Estimates, from a fitted model

ML-estimated band gap energy [eV]:
Rb<sub>0.6</sub>K<sub>1.4</sub>O<sub>2</sub> is 3.17
Ru2GeO4 is 1.51
Dy<sub>7</sub>CsSe<sub>11</sub> is 1.61
Li<sub>2</sub>RbSb (No. 225) is 1.43
Gd<sub>0.4</sub>Dy<sub>0.6</sub>PO<sub>4</sub> is 7.65
BiMgTlSe<sub>3</sub> is 0.90
Al<sub>3</sub>Fe<sub>4</sub>Nb<sub>3</sub>O<sub>20</sub>Zn<sub>2</sub> is 2.13
Li<sub>0.2</sub>Ni<sub>0.8</sub>O is 3.44